Estimated by a model fitted to DFT

estimated HSE06 gives substitutional B on the Sn site with a single Ta atom replacing Sn as its nearest neighbour in α-SnO in P4/nmm a binding energy of the pair in charge state +1 of 0.18 eV.
estimated HSE06 gives Ti replacing an In atom paired with a vacancy on the P site in zinc-blende InP in F-43m a reaction energy gain for Ti_In(+1) + v_P(-1) → Ti_In–v_P(0) of 0.59 eV.
ML-estimated HSE06 predicts that indium in place of one tungsten atom beside substitutional gallium on the tungsten sublattice in bulk 2H-WSe2 has an energy lowering upon pairing, Ga_W(0) + In_W(-1) → Ga_W–In_W(-1) of 0.54 eV.
ML-HSE06 predicts that the Se-on-Si substitution adjacent to Pd substituting for Si in silicon has a binding energy in the neutral charge state of 1.53 eV.
surrogate HSE06 gives the nearest-neighbour pair of Ca on the Si sublattice and a vacancy left by a missing O atom in α-quartz SiO2 a binding energy (positive if they attract) (between neutral defects) of 5.56 eV.
ML-HSE06 gives the V_Hf-N_i pair in polar orthorhombic HfO2 an energy released by the reaction v_Hf(-1) + N_i(+2) → v_Hf–N_i(+1) of 4.53 eV.
estimated HSE06 gives substitutional Ti on the Zr site in the first coordination shell of the Ti_Zr substitutional defect in monoclinic ZrO2 in P21/c a binding energy of the complex formed via Ti_Zr(+1) + Ti_Zr(+1) → Ti_Zr–Ti_Zr(+2) of 0.03 eV.
surrogate HSE06 gives the first-neighbour pair formed by substitutional W on the Al site and interstitial O in alpha-Al2O3 in R-3c a binding energy for E_F pinned at the valence band's top of -1.23 eV.
ML-predicted HSE06 predicts that interstitial Na beside an In atom occupying a Ga site in zinc-blende GaSb has a binding energy for all-neutral constituents of 0.04 eV.
ML-predicted HSE06 predicts that a single Sr atom replacing Si next to La substituting for Hf in HfSiO4 in I41/amd has a binding energy (positive if they attract) (La_Hf(-1) + Sr_Si(+2) → La_Hf–Sr_Si(+1)) of 0.84 eV.
surrogate HSE06 predicts that the 1NN complex of S at an interstitial site with the Na interstitial in tungstenite (WS2) in P63/mmc has a binding energy (positive if they attract) (Na_i(+1) + S_i(0) → Na_i–S_i(+1)) of 0.25 eV.
ML-estimated HSE06 gives K in place of one Ga atom next to a Sb_Ga substitution in zinc-blende GaP a binding energy (positive if they attract) (K_Ga(-2) + Sb_Ga(0) → K_Ga–Sb_Ga(-2)) of 0.24 eV.
ML-HSE06 gives a vacancy left by a missing Zn atom in the first coordination shell of one B atom in place of a host Zn atom in wurtzite ZnO a binding energy (Fermi level at the valence band's top) of 0.41 eV.
ML-predicted HSE06 gives the C interstitial adjacent to S on the F sublattice in cubic CaF2 a binding energy (positive if they attract) (S_F(-1) + C_i(0) → S_F–C_i(-1)) of 1.15 eV.
ML-HSE06 predicts that substitutional calcium on the indium sublattice paired with a sodium interstitial in cubic In2O3 has an energy released by the reaction Ca_In(0) + Na_i(+1) → Ca_In–Na_i(+1) of 0.27 eV.
ML-estimated HSE06 gives the first-neighbour pair formed by C at a site normally held by Ge and Sb on the Ge sublattice in germanium a charge-conserving binding energy for C_Ge(0) + Sb_Ge(+1) + 2 e⁻ → C_Ge–Sb_Ge(-1) of 0.13 eV.
surrogate HSE06 gives the Zr_Ge-Na_i pair in alpha-quartz GeO2 in P3121 a binding energy of the pair in charge state +1 of 0.2 eV.
ML-estimated HSE06 gives a nearest-neighbor pair of interstitial silicon and platinum on the silicon site in 3C-SiC a binding energy with pair and constituents neutral of 4.2 eV.
ML-estimated HSE06 gives an Al_C substitution next to tellurium at a carbon site in cubic diamond (C) a binding energy in the neutral charge state of 3.67 eV.
surrogate HSE06 gives Zr substituting for Ga beside a Nb_Zn substitution in InGaZnO4 in P2/m (an ordered alloy) a fixed-charge binding energy for Nb_Zn(+2) + Zr_Ga(+1) → Nb_Zn–Zr_Ga(+3) of -0.42 eV.
surrogate HSE06 predicts that Y on Ga's site next to interstitial H in alpha-GaN has a fixed-charge binding energy (q = -1) of 0.55 eV.
surrogate HSE06 predicts that Ca on Ga's site next to a vacancy of Ga in zinc-blende GaAs has a binding energy (positive if they attract) (Ca_Ga(-1) + v_Ga(0) + h⁺ → Ca_Ga–v_Ga(0)) of 1.02 eV.
ML-estimated HSE06 predicts that one Mn atom in an interstitial position and one C atom in place of a host N atom side by side in wurtzite AlN in P63mc has a neutral complex dissociation energy of 3.09 eV.
estimated HSE06 predicts that a single Si atom replacing O in the first coordination shell of Al substituting for Ga in β-Ga2O3 has a complex binding energy for total charge -2 of -0.27 eV.